Estimates for ideal, clean interfaces

compound & functional & remark & work of separation [J/m²] \\
\hline
orthorhombic ScGe (111) grown on orthorhombic LaCrO3 (100) & ML-r2SCAN+rVV10 & this method failed a lab check: work of separation & 2.13 \\
Fm-3m Ir(100) on Cmcm YGe3(021) & ML-r2SCAN+rVV10 & - & 4.4 \\
hcp Er (0001)/orthorhombic K$_2$PtS$_2$ (001) interface & ML-r2SCAN+rVV10 & this method failed a lab check: work of separation & 0.63 \\
cubic Fe (110)/zircon TbVO$_4$ (100) interface & ML-r2SCAN+rVV10 & this method failed a lab check: work of separation & 1.43 \\
tetragonal Cr$_5$B$_3$ (001)/cubic LaMg$_2$ (100) interface & ML-r2SCAN+rVV10 & - & 3.03 \\
P-421c Pd4S(100) on P63/mmc MgMoN2(0001) & ML-r2SCAN+rVV10 & this method failed a lab check: work of separation & 2.99 \\
L12 Ni$_3$Si (111)/hexagonal ScB$_2$ (10-11) interface & ML-r2SCAN+rVV10 & - & 3.64 \\
413 MAX phase AlTi$_4$N$_3$ (0001)/loellingite FeAs$_2$ (001) interface & ML-r2SCAN+rVV10 & this method failed a lab check: work of separation & 4.53 \\
cubic CoSi (100)/cubic FeNi$_3$ (100) interface & ML-r2SCAN+rVV10 & - & 4.03 \\
trigonal Zr$_5$Te$_6$ (11-20)/hexagonal Pt$_2$Ge (10-10) interface & ML-r2SCAN+rVV10 & - & 2.62 \\
cubic LaSn$_3$ (110)/cubic Ge (100) interface & ML-r2SCAN+rVV10 & this method failed a lab check: work of separation & 1.57 \\
cubic YSe (100)/NaCl-type InTe (110) interface & ML-r2SCAN+rVV10 & - & 1.04 \\